ZrGeSe3S (space group No. 31) | ML-r2SCAN+rVV10 shifted to the HSE06 gap | estimated absorption onset relative to the band gap 0.43 eV
RbSrLaBr6 (space group C2/m) | ML-r2SCAN+rVV10 shifted to the HSE06 gap | estimated absorption onset relative to the band gap 0.12 eV
C2H8B2F6LiNO (space group No. 63) | ML-r2SCAN+rVV10 shifted to the HSE06 gap | estimated absorption onset relative to the band gap 0.31 eV
C7Cl5IN2S (space group No. 148) | ML-r2SCAN+rVV10 shifted to the HSE06 gap | estimated absorption onset relative to the band gap 0.10 eV
CdB12H12 (space group Cc) | ML-r2SCAN+rVV10 shifted to the HSE06 gap | estimated absorption onset relative to the band gap 0.16 eV
Li3Pr6Sm2Sb3O21 (space group P21/c) | ML-r2SCAN shifted to the HSE06 gap (remark: 4f levels left out) | estimated absorption onset relative to the band gap 0.34 eV
Na2CoSiO4 (space group Pc) | ML-r2SCAN+U shifted to the HSE06 gap | estimated absorption onset relative to the band gap 0.62 eV
HfGe(PO4)2 (space group No. 12) | ML-r2SCAN shifted to the HSE06 gap | estimated absorption onset relative to the band gap 0.13 eV
BiGeO3 (space group No. 148) | ML-r2SCAN shifted to the HSE06 gap | estimated absorption onset relative to the band gap 0.56 eV
Na4Ag4SnPdO6 (space group No. 9) | ML-r2SCAN shifted to the HSE06 gap | estimated absorption onset relative to the band gap 0.31 eV
Bi3SbS6 (space group Cmc21) | ML-r2SCAN shifted to the HSE06 gap with spin–orbit coupling | estimated absorption onset relative to the band gap 0.13 eV
Zn4In2O7 (space group P63/mmc) | ML-r2SCAN shifted to the HSE06 gap | estimated absorption onset relative to the band gap 0.04 eV